# Machine-learning estimates for possibly hypothetical materials (not simulated directly)

Task: estimate the ML-r²SCAN result for the MgSi/ZrO2 interface (remark: a learned potential made the glass).
Answer: unrelaxed interfacial separation energy per unit area 2.4 J m-2

Task: estimate the ML-r²SCAN result for the OsRh/ZrO2 interface, interfacial oxygen 2 nm⁻² (remark: a learned potential made the glass).
Answer: unrelaxed interfacial separation energy per unit area 2.2 J m-2

Q: What does ML-r²SCAN give for crystalline W3BaN4 on amorphous ZrO2 with 2 O/nm² between them (remark: a learned potential made the glass)?
A: The unrelaxed interfacial separation energy per unit area is 2.9 J m-2.

Task: estimate the ML-r²SCAN result for the CuZr/HfSiO4 interface, interfacial oxygen 4.5 nm⁻² (remark: a learned potential made the glass).
Answer: unrelaxed interfacial separation energy per unit area 2.4 J m-2

Q: What does ML-r²SCAN give for the Co3Ba/HfO2 interface, interfacial oxygen 4.5 nm⁻² (remark: a learned potential made the glass)?
A: The unrelaxed interfacial separation energy per unit area is 2.4 J m-2.

Task: estimate the ML-r²SCAN result for the Ru3Rh/HfO2 interface (remark: a learned potential made the glass).
Answer: unrelaxed interfacial separation energy per unit area 1.9 J m-2

Task: estimate the ML-r²SCAN result for Pt3Sc on amorphous Al2O3 with 7 O/nm² between them (remark: a learned potential made the glass).
Answer: unrelaxed interfacial separation energy per unit area 3.0 J m-2

Q: What does ML-r²SCAN give for the Ta3Pt/ZrO2 interface (remark: a learned potential made the glass)?
A: The unrelaxed interfacial separation energy per unit area is 3.6 J m-2.